Values estimated by a neural network:

With ML-r²SCAN, we obtain for ScCo<sub>5</sub> in P6/mmm a plasma frequency of 4.77 eV.

With ML-r²SCAN, we obtain for Mn<sub>2</sub>CuHg in C2/m a plasma frequency of 4.28 eV.

Calculations on W3Mo3B4 in Amm2 with ML-r²SCAN yield a plasma frequency of 5.65 eV.

Calculations on Ca<sub>2</sub>Zr<sub>3</sub>Al<sub>6</sub>Ga<sub>3</sub> in C2/c with ML-r²SCAN yield a plasma frequency of 2.55 eV.

Calculations on Yb<sub>3</sub>Cu<sub>3</sub>Sn<sub>5</sub>Ge<sub>3</sub> in P2/m with ML-r²SCAN yield a plasma frequency of 3.43 eV.

With ML-r²SCAN, we obtain for NiRuCuGe in F-43m a plasma frequency of 4.99 eV.

With ML-r²SCAN, we obtain for PtAu<sub>2</sub>In<sub>6</sub> in Immm a plasma frequency of 7.15 eV.

Calculations on Co3Ir7Pd12Ru14 in Pca21 with ML-r²SCAN yield a plasma frequency of 3.36 eV.

Calculations on Sr<sub>2</sub>Mn<sub>3</sub>AlCu<sub>24</sub>Au in P4/mmm with ML-r²SCAN, from the Fermi surface yield a mean plasma frequency of 3.92 eV.

Calculations on BiPbTe in P4/nmm with ML-r²SCAN+rVV10 yield a plasma frequency of 3.94 eV.

With ML-r²SCAN, we obtain for SrPd<sub>3</sub>Zn<sub>2</sub> in P6/mmm a plasma frequency of 5.18 eV.

With ML-r²SCAN, we obtain for Mg<sub>5</sub>Al<sub>6</sub>InIr<sub>3</sub>Rh<sub>5</sub> in Imma a plasma frequency of 3.90 eV.

With ML-r²SCAN, we obtain for LuSc<sub>7</sub>Si<sub>5</sub>Bi<sub>2</sub> in P4/m a plasma frequency of 2.33 eV.

Calculations on Hf<sub>2</sub>Ge in R-3m with ML-r²SCAN yield a plasma frequency of 3.28 eV.

Calculations on Ca<sub>8</sub>InGaAgPd in I4/mmm with ML-r²SCAN yield a plasma frequency of 2.63 eV.

Calculations on Mg3Au5As2 in P4/mbm with ML-r²SCAN yield a plasma frequency of 4.81 eV.

With ML-r²SCAN, we obtain for CaLaNi<sub>2</sub>Al<sub>4</sub> in Amm2 a plasma frequency of 3.65 eV.

Calculations on La<sub>13</sub>Ge<sub>6</sub>Au<sub>6</sub> in R-3c with ML-r²SCAN yield a plasma frequency of 1.31 eV.

With ML-r²SCAN, we obtain for ordered Na<sub>0.5</sub>Li<sub>1.5</sub>IrO<sub>3</sub> in C2/m a plasma frequency of 0.97 eV.

With ML-r²SCAN, we obtain for BaPtCd<sub>2</sub>Ge in P4/mmm a plasma frequency of 3.46 eV.

Calculations on Ba2NiAuN in P4/mmm with ML-r²SCAN yield a plasma frequency of 3.48 eV.

Calculations on BeSr7Ca5 in Imm2 with ML-r²SCAN yield a plasma frequency of 1.92 eV.

With ML-r²SCAN, we obtain for Mg6GaCu2Ni4Pt3 in Pmmn a plasma frequency of 4.64 eV.

With ML-r²SCAN, we obtain for Y13Al3GaSbPt5 in C2/m a plasma frequency of 1.77 eV.

With ML-r²SCAN, we obtain for Co<sub>2</sub>Au<sub>5</sub>Cu<sub>3</sub> in C2/m a plasma frequency of 4.84 eV.

Calculations on K<sub>2</sub>NiCuN in P4/mmm with ML-r²SCAN yield a plasma frequency of 2.79 eV.

Calculations on Ba<sub>2</sub>Y<sub>3</sub>In<sub>4</sub> in P2<sub>1</sub>/c with ML-r²SCAN yield a plasma frequency of 1.33 eV.

Calculations on LaTiAsO in P4/nmm with ML-r²SCAN yield a plasma frequency of 2.51 eV.

With ML-r²SCAN, we obtain for TiFeRuGa in F-43m a plasma frequency of 2.47 eV.

With ML-r²SCAN, we obtain for Ca<sub>5</sub>Ag<sub>4</sub> in C2/m a plasma frequency of 3.79 eV.

With ML-r²SCAN, we obtain for GaAuSb in F-43m a plasma frequency of 7.20 eV.

Calculations on VCo<sub>6</sub>Zn<sub>5</sub> in Cmmm with ML-r²SCAN yield a plasma frequency of 2.81 eV.